Estimates, from a fitted model

Table. ML-estimated work function [electron-volts].
Ge0.997Se0.99S0.01 5.2
intermetallic HoRh12 4.9
Cu3YS3 4.6
Tl2ZrCl6 4.9
Xe0.9Rh0.1 3.5
K2PrBr5 (potassium praseodymium bromide) (Pnma) 4.2
Ca2AgI2Cl3 4.8
Rb3CdGeAs3 3.0
ordered CrSb0.5P0.5 4.7
BaPdSeF 4.2
holmium hexaboride (Pm-3m) 4.6
Cs3Bi4Te3Cl9 4.8
Ti8AlS6 (titanium aluminum sulfide) 4.1
LaS3 (lanthanum sulfide) 4.8
WC2 (tungsten carbide) 5.1
Os0.85Ru0.15 5.2
Cl3CrP 5.3
NaSi0.53Ge0.47 3.2
K2BiSeBr3 4.3
Fe0.25Ge2Mn0.75 (I4/mcm) 4.6